formula & space group & case & functional & remark & result \\
\hline
Pt(001) on LaOBr(001) (matlockite structure) & - & - & ML-r²SCAN+rVV10 with HSE06 band edges & - & electron Schottky barrier 2.08 eV \\
YGeO$_3$ (101) & Pnma & - & ML-RPBE & - & E$_{ads}$(Cl) from RPBE -0.60 eV \\
SrLa$_7$Al$_8$O$_{24}$ (strontium lanthanum aluminum oxide) & Pm$\bar{3}$m & (210) surface plane & ML-RPBE & - & E$_{ads}$(Cl) from RPBE -0.65 eV \\
GdAu$_3$O$_6$ (gadolinium gold oxide) & I$\bar{4}$2d & - & ML-r²SCAN+rVV10 & - & electron effective mass 1.75 m_0 \\
BaMo$_4$O$_8$(PO$_4$)$_2$ & I$\bar{4}$2m & rubidium on the barium site (Rb$_{\mathrm{Ba}}$) & ML-r²SCAN with HSE06 band edges & further charges may be stable & (0/−) level relative to the valence band maximum 1.43 eV \\
Hf$_3$Rh$_5$ contact to AlGaN$_2$ (10$\bar{1}$0) & - & - & ML-DFT-r2SCAN & - & interfacial energy γ 1.20 J/m^2 \\
FeCo$_2$Ni$_2$ intermetallic & P$\bar{4}$m2 & (115) surface plane & ML-DFT-r2SCAN & - & r²SCAN ΔE$_{ads}$(O) -0.46 eV \\
BePaO$_2$ (beryllium protactinium oxide) & Pmmn & - & ML-DFT-HSE06 & - & predicted energy gap 0.00 eV \\